These calculated values have been blurred a little, so none is exact

4H-SiC, As on the Si sublattice as a nearest neighbour of B at a site normally held by C; approximate HSE06; binding energy of the 0 complex 1.71 eV
zircon-type HfSiO4, Si on Hf's site next to Si on Hf's site; approximate HSE06 (remark: some electrons of Si_Hf–Si_Hf(-4) may be the host's own; Si_Hf–Si_Hf(-4) may not be converged); binding energy (positive if they attract) (Si_Hf(-2) + Si_Hf(-2) → Si_Hf–Si_Hf(-4)) 0.88 eV
cubic Y2O3 (Ia-3), N on the O site next to a H atom at an interstitial site; approximate HSE06; energy lowering upon pairing, N_O(-1) + H_i(-1) → N_O–H_i(-2) 0.03 eV
beta-Ga2O3 (C2/m), N_O-V_Ga complex; approximate HSE06 (remark: N_O–v_Ga can rearrange into a lower defect); transition level above valence band (+4/+3) 1.46 eV
monoclinic ZrO2 (P21/c), Ti on the Zr sublattice directly beside the Si-on-Zr substitution; approximate HSE06 (remark: the host may rearrange around Si_Zr–Ti_Zr(+2)); (+2/+1) level measured from the valence band maximum -0.26 eV
rutile TiO2 (P42/mnm), interstitial H atom as a nearest neighbour of an empty Ti lattice site; approximate HSE06 (remark: sensitive to the host's soft mode; the host may rearrange around v_Ti–H_i(+1); the host may rearrange around v_Ti(0)); binding energy of the complex formed via v_Ti(0) + H_i(+1) → v_Ti–H_i(+1) 0.57 eV
ZrSiO4 (I41/amd), Al_Si-Y_Zr complex; approximate HSE06; binding energy of the complex formed via Al_Si(-1) + Y_Zr(-1) → Al_Si–Y_Zr(-2) -0.59 eV
SnO2 (P42/mnm), +1 state of interstitial Cu, rutile; approximate r2SCAN; rate-limiting migration barrier (along [0 0 1]) 0.39 eV
monoclinic HfO2 (P21/c), Zr occupying one Hf site as a nearest neighbour of the Al_Hf substitutional defect; approximate HSE06; binding energy of the complex formed via Al_Hf(-1) + Zr_Hf(0) → Al_Hf–Zr_Hf(-1) 0.02 eV
quartz (SiO2) (P3221), Sn_Si-K_i complex; approximate HSE06 (remark: the host may rearrange around Sn_Si–K_i(-1); the host may rearrange around K_i(-1)); pair binding energy (Sn_Si(0) + K_i(-1) → Sn_Si–K_i(-1)) 4.88 eV
wurtzite AlN, complex of Be in place of one Al atom and C on the N site; approximate HSE06; charge-conserving binding energy for Be_Al(-1) + C_N(-1) → Be_Al–C_N(-2) -1.23 eV
LiTaO3, Au atom at an interstitial site in charge state +1, rhombohedral; approximate HSE06 (remark: The r2SCAN search in 80 sites also met a path whose top is at only about 1.3 eV); hopping barrier for long-range diffusion (within the (0 0 1) plane) 1.48 eV
InGaZnO4 (P2/m), first-neighbour pair formed by Li substituting for Zn and a vacancy left by a missing Ga atom, an ordered alloy; approximate HSE06 (remark: the host may rearrange around Li_Zn–v_Ga(-1); Li_Zn–v_Ga can rearrange into a lower defect; the host may rearrange around v_Ga(0); v_Ga can rearrange into a lower defect); complex binding energy, Li_Zn(-1) + v_Ga(0) → Li_Zn–v_Ga(-1) 0.07 eV
wurtzite GaN, C on N's site next to P on N's site; approximate HSE06; binding energy of the pair in charge state 0 0.77 eV
TaC, Al_Ta–V_Ta pair, rock-salt; approximate r2SCAN (remark: The lowest form has the vacancy as far from the guest as the definition allows, so they may repel, and be kept together only by the definition); rate-limiting migration barrier (in all three dimensions) 4.92 eV
zinc-blende GaAs, gallium replacing an arsenic atom paired with a V_As vacancy; approximate HSE06 (remark: Ga_As–v_As can rearrange into a lower defect); location of ε(+1/0) above the valence band edge 0.2 eV
diamond-cubic Ge, complex of substitutional C on the Ge sublattice and a C_Ge substitution; approximate HSE06; pair binding energy (C_Ge(0) + C_Ge(0) + 3 e⁻ → C_Ge–C_Ge(-3)) -0.95 eV
zinc-blende AlAs, interstitial O atoms carrying total charge -2; approximate r2SCAN; hopping barrier for long-range diffusion (in all three dimensions) 2.36 eV
HfZrO4 (Pc), F_O-F_O complex, an ordered alloy; approximate HSE06; reaction energy gain for F_O(-1) + F_O(-1) → F_O–F_O(-2) 0.19 eV
rock-salt MgO, nearest-neighbor pair of a H atom at an interstitial site and substitutional Ga on the Mg sublattice; approximate HSE06; neutral binding energy 3.03 eV
InP (F-43m), Ca migration by the interstitial mechanism, zinc-blende, charge +2; approximate r2SCAN; migration enthalpy (in all three dimensions) 0.81 eV
SiGe, ordered as zinc blende (the real alloy is random), P_Si-P_Si complex; approximate HSE06 (remark: P_Si–P_Si can rearrange into a lower defect; P_Si(+1) can rearrange into a lower defect); association energy for P_Si(+1) + P_Si(+1) + e⁻ → P_Si–P_Si(+1) -0.32 eV
sapphire (Al2O3), C at an Al site next to substitutional Y on the Al sublattice; approximate HSE06 (remark: C_Al–Y_Al(-3) can rearrange into a lower defect; C_Al–Y_Al(-3) is lower with its parts further apart; C_Al–Y_Al(-3) has rearranged away from the named sites; C_Al–Y_Al(-4) has rearranged away from the named sites; the host may rearrange around C_Al–Y_Al(-4)); transition level for -3/-4 relative to the VBM 6.28 eV
GaP, As_int(+1), zinc-blende; approximate HSE06; migration enthalpy (in all three dimensions) 0.9 eV